a Hf5Sn2C3(0001) slab (R-3m) was studied in an ML model of the study of adsorption in HSE06 (starting from r²SCAN's structures), where its adsorption energy of F by HSE06 equals -3.0 eV.
Within ML-r²SCAN, the (102) surface of HfNiPd2 (P4/mmm) is found to have an adsorption energy of O by r2SCAN of -1.2 eV.